Surrogate-model predictions

ML-estimated r²SCAN+rVV10 gives P63/mmc Pt2B(10-10) on P63mc MoN(11-20) a work of separation (WoS) of 3.8 J/m^2.

ML-estimated r²SCAN+rVV10 gives Pd2Ge (10-10) [P-62m] covered by MgAg (110) [Pm-3m] a work of separation (WoS) of 2.4 J/m^2.

ML-estimated r²SCAN+rVV10 predicts that P-3m1 SrMg2Bi2(10-11) on Fm-3m Li3Sb(100) has a work of separation (WoS) of 0.9 J/m^2.

ML-estimated r²SCAN+rVV10 gives ZrH2 (101) [I4/mmm] covered by TaNi3 (001) [Pmmn] a work of separation (WoS) of 3.1 J/m^2.

ML-estimated r²SCAN+rVV10 gives KF (100) [Fm-3m] covered by PbF2 (111) [Fm-3m] a work of separation (WoS) of 0.4 J/m^2.

ML-estimated r²SCAN+rVV10 gives Cmcm TiSi2(010) on P-4m2 Si3Ge(112) [diamond structure (110)] (remark: this method failed a lab check: work of separation) a work of separation (WoS) of 2.6 J/m^2.

ML-estimated r²SCAN+rVV10 gives Ce(111) on PbF2(111) (fluorite structure) (remark: this method failed a lab check: a work of adhesion's change between two substrates) an interfacial cleavage energy of 1.7 J/m^2.

ML-estimated r²SCAN+rVV10 predicts that C2/m CoGe(001) on P63/mmc Ti2AlN(0001) has a work of separation (WoS) of 4.6 J/m^2.

ML-estimated r²SCAN+rVV10 predicts that K2PdCl4 (100) [P4/mmm] covered by Sb2Te2Se (0001) [R-3m] has a work of separation (WoS) of 0.2 J/m^2.

ML-estimated r²SCAN+rVV10 predicts that I4/mmm TiAl3(001) on Pnnm Pd2B(101) has a work of separation (WoS) of 3.7 J/m^2.

ML-estimated r²SCAN+rVV10 predicts that GaF3 (01-12) [R-3c] covered by TiSb2 (112) [I4/mcm] (remark: this method failed a lab check: work of separation) has a work of separation (WoS) of 0.8 J/m^2.

ML-estimated r²SCAN+rVV10 gives Ti3Al (0001) [P63/mmc] covered by Pt2Ge (11-21) [P-62m] a work of separation (WoS) of 4.5 J/m^2.

ML-estimated r²SCAN+rVV10 predicts that Pm-3m ErMg(100) on P21/c La2Si2O7(011) (remark: this method failed a lab check: work of separation) has a work of separation (WoS) of 1.6 J/m^2.

ML-estimated r²SCAN+rVV10 predicts that ZnGa2O4 (100) [Fd-3m] covered by TiAl3 (001) [I4/mmm] (remark: this method failed a lab check: work of separation) has a work of separation (WoS) of 3 J/m^2.

ML-estimated r²SCAN+rVV10 predicts that Pm-3n Cr3Si(111) on Fm-3m BaSe(100) (remark: this method failed a lab check: work of separation) has a work of separation (WoS) of 1.3 J/m^2.

ML-estimated r²SCAN+rVV10 predicts that Co2MnGe (100) [Fm-3m] covered by YCu5 (10-10) [P6/mmm] has a work of separation (WoS) of 3.8 J/m^2.

ML-estimated r²SCAN+rVV10 gives CuAu (101) deposited on HfSi2 (111) (C49 structure) (remark: this method has passed no lab check, and failed one on pairs that react) an interfacial cleavage energy of 2.5 J/m^2.

ML-estimated r²SCAN+rVV10 gives Mo (110) [Im-3m] covered by SrSn (111) [Cmcm] a work of separation (WoS) of 2.4 J/m^2.

ML-estimated r²SCAN+rVV10 gives AgAuF4 (112) [I4/mcm] covered by NaYS2 (0001) [R-3m] a work of separation (WoS) of 0.7 J/m^2.

ML-estimated r²SCAN+rVV10 gives P6422 TaSi2(10-10) on Pnma CaZrO3(001) (remark: this method failed a lab check: work of separation) a work of separation (WoS) of 2 J/m^2.

ML-estimated r²SCAN+rVV10 predicts that BaF2 (111) [Fm-3m] covered by Ir3Si (001) [I4/mcm] (remark: this method failed a lab check: work of separation) has a work of separation (WoS) of 0.7 J/m^2.

ML-estimated r²SCAN+rVV10 gives Sn (100) deposited on Si-ended CoSi (111) (FeSi structure) (remark: this method has passed no lab check, and failed one on pairs that react) an interfacial cleavage energy of 2.2 J/m^2.

ML-estimated r²SCAN+rVV10 predicts that Cu2CdGeSe4 (001) [I-42m] covered by CrN (100) [Fm-3m] has a work of separation (WoS) of 1 J/m^2.

ML-estimated r²SCAN+rVV10 gives ScAl3N4 (010) [Cm] [wurtzite (11-20)] covered by AlInN2 (010) [Pmc21] [wurtzite (10-10)] a work of separation (WoS) of 1.8 J/m^2.